## MoNi6Pd [P4/mmm]
ML-DFT (r2SCAN) results
interband ε2 at 1.5 eV: 58.5

## Mg2Ta6InSi2C3 [Cmmm]
ML-DFT (r2SCAN) results
interband ε2 at 1.5 eV: 24.0

## La2PdGa [Cmmm]
ML-DFT (r2SCAN) results
interband ε2 at 1.5 eV: 24.2

## PrY4Bi5 [Immm]
ML-r2SCAN+rVV10 results
interband ε2 at 1.5 eV: 14.5

## CeLa2Ge [Cmcm]
ML-DFT (r2SCAN) results
interband ε2 at 1.5 eV: 26.1

## Ca3NiPt2Zn2Al [C2]
ML-DFT (r2SCAN) results
interband ε2 at 1.5 eV: 19.8

## Y2AlPd3In2 [P3m1]
ML-DFT (r2SCAN) results
interband ε2 at 1.5 eV: 11.3

## Zr2Zn2Sn [P-31m]
ML-DFT (r2SCAN) results
interband ε2 at 1.5 eV: 23.3

## BaIn4GaCuAg18 [P4/nmm]
ML-DFT (r2SCAN) results
interband ε2 at 1.5 eV: 17.9

## Ba21Sr4Sc3In8 [P-3]
ML-DFT (r2SCAN) results
interband ε2 at 1.5 eV: 18.3

## Ta3Al8SnOs6 [I41md]
ML-DFT (r2SCAN) results
interband ε2 at 1.5 eV: 14.6

## Y2Mn6P [Fm-3m]
ML-DFT (r2SCAN) results
interband ε2 at 1.5 eV: 21.8

## Mn6In2CN [Fm-3m]
ML-DFT (r2SCAN) results
interband ε2 at 1.5 eV: 19.7

## Ca2Ag3AuSb4 [P-4m2]
ML-DFT (r2SCAN) results
interband ε2 at 1.5 eV: 8.2

## Pt2AuMg3 [P4/mmm]
ML-DFT (r2SCAN) results
interband ε2 at 1.5 eV: 19.1

## LaFe3Ge2 [P63/mmc]
ML-DFT (r2SCAN) results
interband ε2 at 1.5 eV: 19.9

## YGaB4 [Pbam]
ML-DFT (r2SCAN) results
interband ε2 at 1.5 eV: 16.6

## YPtRhSi2 [P4/nmm]
ML-DFT (r2SCAN) results
interband ε2 at 1.5 eV: 20.1

## Hf3Zr3AgSn2 [P-62m]
ML-DFT (r2SCAN) results
interband ε2 at 1.5 eV: 24.0

## Sr5Ru2N6 [C2/c]
ML-DFT (r2SCAN) results
interband ε2 at 1.5 eV: 4.46

## Y3Zn2Al4 [C2/m]
ML-DFT (r2SCAN) results
interband ε2 at 1.5 eV: 19.8

## La2TiN3 [C2/c]
ML-DFT (r2SCAN) results
interband ε2 at 1.5 eV: 5.04

## HoNiAuIn [F-43m]
ML-DFT (r2SCAN) results
interband ε2 at 1.5 eV: 17.4

## CuAgSi [Pmma]
ML-DFT (r2SCAN) results
interband ε2 at 1.5 eV: 25.5

## Hf3Cr7 [C2/m]
ML-DFT (r2SCAN) results
interband ε2 at 1.5 eV: 30.3

## Nb4AuC2S [P-6m2]
ML-DFT (r2SCAN) results
interband ε2 at 1.5 eV: 31.0

## V4Ni6Ir3W [Pca21]
ML-DFT (r2SCAN) results
interband ε2 at 1.5 eV: 48.6

## CaPd2Ga2 [P-1]
ML-DFT (r2SCAN) results
interband ε2 at 1.5 eV: 21.3

## Co2Al2Ge [P-3m1]
ML-DFT (r2SCAN) results
interband ε2 at 1.5 eV: 14.0

## YbAuZn [P-62m]
ML-DFT (r2SCAN) results
interband ε2 at 1.5 eV: 21.4

## MgAl7 [Fm-3m]
ML-DFT (r2SCAN) results
interband ε2 at 1.5 eV: 36.6

## Ba5Cu2Al [I4/mcm]
ML-DFT (r2SCAN) results
interband ε2 at 1.5 eV: 18.2